Interstitial N (N<sub>i</sub>) in tetragonal calcium zirconium nitride CaZrN<sub>2</sub> (space group I4<sub>1</sub>/amd) was studied in ML-r2SCAN with HSE06 band edges (remark: further charges may be stable), where its charge-state transition level (+1/0) referenced to the VBM equals 0.71 eV.
the Mg (10-11) [P6<sub>3</sub>/mmc]/BN (110) [F-43m] interface was studied in ML-r2SCAN+rVV10 with HSE06 band edges (remark: this method failed a lab check), where its Schottky barrier Φ<sub>n</sub> equals 2.56 eV.
Within ML-r²SCAN, InGaP<sub>2</sub> (001) contacted by PdSn<sub>3</sub> is found to have an energy per unit interface area of 0.58 J/m2.
Within ML-r²SCAN, amorphous La75N19H6 at 2.318 g/cm³ (remark: a learned potential made the glass) is found to have an ε<sub>s</sub> of 18.3.
A Se-for-Sb substitution (Se<sub>Sb</sub>) in orthorhombic indium aluminum antimonide InAl<sub>4</sub>Sb<sub>5</sub> (space group Imm2) (in the growth regime where the defect forms most readily) was studied in ML-r2SCAN+rVV10 with HSE06 band edges (remark: further charges may be stable), where its defect formation energy at mid-gap equals 0.92 eV.
Mg6Ga2Al (space group C2/m) was studied in ML-PBEsol, where its intrinsic resistivity at 300 K equals 9.3 uOhm cm.
Within ML-r²SCAN, the (11-22) hexagonal lithium carbonate surface (space group P6<sub>3</sub>/mcm) is found to have a r2SCAN-calculated chlorine adsorption energy ΔE_Cl of 0.49 eV.
ZnSiN<sub>2</sub> (010) [Pna2<sub>1</sub>] deposited on SbI<sub>3</sub> (10-11) [R-3] was studied in ML-r2SCAN+rVV10 with HSE06 band edges, where its ΔE<sub>v</sub> (ZnSiN<sub>2</sub> relative to SbI<sub>3</sub>) equals -0.68 eV.
the Al<sub>0.875</sub>Ga<sub>0.125</sub>As<sub>0.9375</sub>P<sub>0.0625</sub>/GaPSb (Sb fraction 0.5) heterojunction, (110) orientation, at the in-plane lattice constant of AlP<sub>0.8125</sub>Sb<sub>0.1875</sub> was studied in ML-HSE06 + spin-orbit coupling (remark: this method failed a lab check), where its ΔE<sub>v</sub> (Al<sub>0.875</sub>Ga<sub>0.125</sub>As<sub>0.9375</sub>P<sub>0.0625</sub> relative to GaP<sub>0.5</sub>Sb<sub>0.5</sub>) equals -0.98 eV.
TbZn (110) [Pm-3m] on a GaS (0001) [P6<sub>3</sub>/mmc] substrate was studied in ML-r2SCAN+rVV10 (remark: this method failed a lab check), where its work of separation equals 1.03 J/m2.
Within ML-r2SCAN+rVV10, monoclinic cerium copper magnesium sulfide CeCuMgS<sub>3</sub> (space group P2<sub>1</sub>/m) is found to have a low-frequency dielectric constant of 17.3.
CsAlP2Se7 (space group C2) was studied in ML-GW (G0W0@r2SCAN), where its estimated E<sub>g</sub> equals 3.03 eV.
Within ML-HSE06, the (110) orthorhombic bismuth zirconium oxide Bi<sub>2</sub>ZrO<sub>5</sub> surface (space group Cmcm) (from the bulk band edges) is found to have an E<sub>vac</sub> − E<sub>VBM</sub> of 5.74 eV.
Within ML-r²SCAN, the (170) orthorhombic titanium tin molybdenum boride Ti<sub>5</sub>Sn<sub>2</sub>Mo<sub>2</sub>B<sub>2</sub> surface (space group Cmmm) is found to have a workfunction of 4.29 eV.
rhombohedral strontium indium oxide Sr<sub>3</sub>In<sub>4</sub>O<sub>9</sub> (space group R3) was studied in ML-r²SCAN, where its electronic contribution to the dielectric constant equals 4.02.
hexagonal NdPtSn intermetallic (space group P-62m) was studied in ML-r²SCAN, where its ω<sub>p</sub> equals 2.60 eV.
monoclinic BaLaTiTaO<sub>4</sub>N<sub>2</sub> (space group P2<sub>1</sub>) was studied in ML-HSE06, where its electronic contribution to the dielectric constant equals 6.12.
the WSSe monolayer (Se side down)/VN (100) interface was studied in ML-r2SCAN+rVV10, where its unrelaxed work of separation W<sub>sep</sub> equals 0.51 J/m2.
glassy Al-Ge-Si-Sc-O (cation ratio Al:Ge:Si:Sc = 66:13:12:9) was studied in ML-r2SCAN+rVV10 (remark: a learned potential made the glass), where its E equals 130 GPa.
Within ML-HSE06, AgZn3BiS5 (space group Cmcm) is found to have an electronic contribution to the dielectric constant of 6.67.
triclinic rubidium uranium oxide Rb<sub>4</sub>UO<sub>5</sub> (space group P-1) was studied in ML-HSE06, where its electronic contribution to the dielectric constant equals 2.95.
NaF (100) [Fm-3m] deposited on ScPdSb (110) [F-43m] was studied in ML-r2SCAN+rVV10 with HSE06 band edges, where its ΔE<sub>v</sub> (NaF relative to ScPdSb) equals -6.82 eV.
Ga<sub>2</sub>AsSb (001) contacted by V<sub>3</sub>Sn was studied in ML-r2SCAN with HSE06 band edges (remark: this method failed a lab check), where its Schottky barrier Φ<sub>n</sub> equals 0.20 eV.
Sc2Zr3N4 (space group C2/m) was studied in ML-PBEsol, where its E<sub>f</sub> equals -1.81 eV/atom.